Estimates, from a fitted model

Each compound, then its ML-estimated bulk modulus K [GPa]
As3 Hf1, 105
Fe2 Hg1 S4, 43.4
Ba2LiO4, 71
Sn(V3Sb4)2, 91
B1 Yb1, 91
CaIrPb, 85
P5 Y6, 95
Dy0.85Nd0.15As (space group Fm-3m), 85
N3 Rh1, 169
Cu1 O4 Rb1 V1, 48.1
cerium dodecaboride (CeB12), 222
As4 F1 H4 N1 O6, 25.5
Cr6 In2 Te13 Zn1, 51
C2 Li2 Ni1 O6 (space group R-3m), 79
LaN0.376As0.564, 83
La2Fe10P25, 150
Co3 F11 K5, 53
Bi1 Eu3 O9 W1, 132
Br1 Ca2 Cl4 Li1, 24.8
Ce1 Cr4 K1 O8, 159
B2 Co1 Ni5 Zr2, 202
B2Mo0.88Ta0.12, 291
Ho1 La1 S4 Sn1, 65
As1 O4 Zr1, 158
Ir0.4Ru0.6 (space group P63/mmc), 323
Ag3GaB4O9, 117
KN, 21.1
Ge1 Mn2 N1 (space group P6_3/mmc), 119
Ni4Al2.97Ga0.03Cr0.539, 162
Ba2 Bi2 Ca1 Cu2 O8, 65
B10 Ca1 Cs2 Mo1 O20, 44.9
Fe1 In5 Sb2, 55